Surrogate-model predictions

1. Pm-3m TmIn3(100) on Pa-3 PdSb2(100): estimated r²SCAN+rVV10 work of separation 1.7 J/m²
2. cubic LaPt2(111)/tetragonal PbTiO3(100): estimated r²SCAN+rVV10 (remark: this method failed a lab check: work of separation) work of separation 2.6 J/m²
3. orthorhombic Bi2SiO5(110)/rhombohedral NaScO2(0001): estimated r²SCAN+rVV10 work of separation 1.4 J/m²
4. cubic Ni3Ge(100)/1T-PtTe2(0001): estimated r²SCAN+rVV10 work of separation 2.5 J/m²
5. P-4m2 Si3Ge(110) [diamond structure (100)] on I41/a CaWO4(001): estimated r²SCAN+rVV10 work of separation 1.4 J/m²
6. Cmcm Sr2Ta2O7(010) on Pm-3m KZnF3(110): estimated r²SCAN+rVV10 work of separation 0.8 J/m²
7. cubic Na2S(110)/cubic BAs(110): estimated r²SCAN+rVV10 work of separation 0.8 J/m²
8. MoO3(100) (molybdite type) covered by Bi(0001): estimated r²SCAN+rVV10 (remark: this method failed a lab check: a work of adhesion's change between two substrates) work of separation 0.5 J/m²
9. fcc Ac(111)/cubic Cu3Au(111): estimated r²SCAN+rVV10 work of separation 2.6 J/m²
10. Mo-terminated Mo3Si(001) (A15 type) covered by Al3Sc(111): estimated r²SCAN+rVV10 (remark: this method has passed no lab check, and failed one on pairs that react) work of separation 3.1 J/m²
11. monoclinic CuAl(10-1)/trigonal SrMg2Bi2(0001): estimated r²SCAN+rVV10 (remark: this method failed a lab check: work of separation) work of separation 1.5 J/m²
12. I4/mcm Cr5B3(101) on Cmc21 Bi2GeO5(100): estimated r²SCAN+rVV10 (remark: this method failed a lab check: work of separation) work of separation 3.5 J/m²